Estimates for ideal, clean interfaces

Crystal, Theory, Work of separation [J/m²]
tetragonal Bi2O2Te(103)/rhombohedral KLuS2(10-14) stack, estimated r2SCAN+rVV10, 0.9
P21/c MoO2(100) on P63/mmc Ti3Al(0001), estimated r2SCAN+rVV10, 3.8